Surrogate-model predictions for real and hypothetical materials

[ML-r2SCAN meta-GGA] Y2CoCuAl4 (space group R-3m): intraband plasma frequency = 3.04 eV
[ML-r2SCAN meta-GGA] Ga12 Pd4 Sr1 Ta3 Zr9 (space group P4/mmm): intraband plasma frequency = 2.72 eV